Estimated by a model fitted to DFT

The N_O substitutional defect and a single P atom replacing Y on neighbouring sites in cubic Y2O3 [Ia-3] was studied in ML-HSE06 (remark: shallow levels aren't counted), where its +4/+3 thermodynamic level (from VBM) equals 1.53 eV.
An extra N atom between lattice sites next to W substituting for Al in wurtzite AlN was studied in surrogate HSE06 (remark: shallow levels aren't counted), where its position of the +1/0 level above the VBM equals 2.64 eV.
A complex of F substituting for O and an extra, interstitial Li atom in rock-salt MgO was studied in ML-HSE06 (remark: shallow levels aren't counted), where its transition level above valence band (+2/0) equals 6.13 eV.
Within ML-estimated HSE06, the Cd_Hf-V_Hf pair in monoclinic HfO2 [P21/c] (remark: shallow levels aren't counted) is found to have a transition level above valence band (0/-1) of 1.26 eV.
Within ML-estimated HSE06, a complex of a vacancy left by a missing O atom and interstitial Fe at nearest-neighbour separation in HfZrO4 [Pc] (an ordered alloy) (remark: shallow levels aren't counted) is found to have a +1/0 charge-state transition energy above the VBM of 3.97 eV.
Within ML-HSE06, the K-on-Mo substitution and F at a site normally held by S side by side in molybdenite (MoS2) [P63/mmc] (remark: shallow levels aren't counted) is found to have a -1/-2 level, VBM-referenced of 0.75 eV.
Within ML-predicted HSE06, Y on Ti's site next to interstitial K in anatase TiO2 [I41/amd] (remark: shallow levels aren't counted) is found to have a +1/0 thermodynamic level (from VBM) of 0.89 eV.
P on Si's site next to Y on Si's site in orthorhombic Si2N2O was studied in estimated HSE06 (remark: shallow levels aren't counted), where its 0/-2 charge-state transition energy above the VBM equals 5.24 eV.
Na at a site normally held by Si as a nearest neighbour of C substituting for Si in alpha-quartz SiO2 was studied in surrogate HSE06 (remark: shallow levels aren't counted), where its (+1/0) level measured from the valence band maximum equals 1.44 eV.
Within ML-HSE06, Ag on Si's site next to a vacancy of Si in β-Si3N4 (remark: shallow levels aren't counted) is found to have a E(-3/-4) − E_VBM of 3.23 eV.
C on the N sublattice paired with N at an interstitial site at nearest-neighbour distance in wurtzite GaN was studied in ML-estimated HSE06 (remark: shallow levels aren't counted), where its transition level above valence band (+2/0) equals 1.38 eV.
The Si_C-F_i complex in C [Fd-3m] was studied in ML-predicted HSE06 (remark: shallow levels aren't counted), where its energy of the 0/-1 transition above the valence band top equals 0.77 eV.
Within estimated HSE06, the C_i-K_i pair in 2H-WSe2 (remark: shallow levels aren't counted) is found to have a ε(0/-1) referenced to the valence band edge of 1.44 eV.
Within ML-predicted HSE06, a complex of substitutional Na on the W site and the Sr_W substitutional defect at nearest-neighbour separation in 2H-WS2 (remark: shallow levels aren't counted) is found to have a ε(-2/-3) above the valence band maximum of 1.2 eV.
Na at a site normally held by Al paired with Ag occupying one Al site at nearest-neighbour distance in cubic AlAs was studied in surrogate HSE06 (remark: shallow levels aren't counted), where its -3/-4 level relative to the VBM equals 1.93 eV.
Within estimated HSE06, Be on C's site next to O on C's site in 4H-SiC [P63mc] (remark: shallow levels aren't counted) is found to have a location of ε(-1/-2) above the valence band edge of 3 eV.